This document contains no calculations or measurements, only machine-learned estimates of what each named method would give. Some random noise has been added.

We report the estimated r²SCAN segregation energy for the amorphous SiO<sub>1.22</sub>N<sub>0.52</sub>/SiGe(001) interface with the C interstitial (remark: an idealized interface; a learned potential made the glass) as -1.3 eV.
The binding energy E<sub>b</sub> (neutral defects, energy cost of separating the pair) obtained with estimated HSE06 for the Pt interstitial paired with As on the O site in anatase (titanium dioxide) is 3.44 eV.
The estimated r²SCAN data give the segregation energy (minimum dopant energy over interface sites minus its energy within the semiconductor) for the Pt<sub>2</sub>Si (ThH2 type)/Si(111) heterointerface hosting a substitutional P atom (remark: an idealized interface) as about -0.8 eV.
Property: binding energy (positive if they attract) (between neutral defects); system: W on Be's site next to interstitial Nb in wurtzite BeO (P63mc); estimated HSE06 value: about 1.52 eV.
What does estimated HSE06 give for the E_bind for neutral pair from neutral constituents (isolated defects minus complex) of Li_i-Fe_Sc in C-type Sc2O3? about 1.7 eV.
